Values estimated by a neural network for known or invented materials (not first-principles results):

compound & space group & method & result \\
\hline
HoMnPS & P21/m, No. 11 & ML-r²SCAN & high-frequency dielectric constant ε∞ (r2SCAN) 10 \\
cesium hexafluorohafnate & C2/c, No. 15 & ML-r²SCAN & high-frequency dielectric constant ε∞ (r2SCAN) 2.3 \\
Sr2MnS3 & Pnma, No. 62 & ML-r²SCAN & high-frequency dielectric constant ε∞ (r2SCAN) 4.9 \\
CaCu3Sc2Sb2O12 & Pn-3, No. 201 & ML-HSE & clamped-ion dielectric permittivity ε(∞) 4.3 \\
KSnF5 & Immm, No. 71 & ML-HSE & clamped-ion dielectric permittivity ε(∞) 1.9 \\
TiCr2O4 & Fd-3m, No. 227 & ML-PBEsol+U & clamped-ion dielectric permittivity ε(∞) 6.1 \\
Rb2Na4BiAuF12 & R3, No. 146 & ML-HSE & clamped-ion dielectric permittivity ε(∞) 2.2 \\
Cr(O2)F & C2221, No. 20 & ML-r2SCAN and HSE06 & clamped-ion dielectric permittivity ε(∞) 4.1 \\
CoPtF6 & R-3, No. 148 & ML-r2SCAN+U and HSE06 & clamped-ion dielectric permittivity ε(∞) 3.0 \\
NaCdAs & Pnma, No. 62 & ML-r2SCAN and r2SCAN+rVV10 & clamped-ion dielectric permittivity ε(∞) 12 \\
RaLaYAu4S6 & Cmcm & ML-r2SCAN and r2SCAN+rVV10 & clamped-ion dielectric permittivity ε(∞) 7.2 \\
ScGaSb2Pd2O12 & P312 & ML-r²SCAN & clamped-ion dielectric permittivity ε(∞) 5.8 \\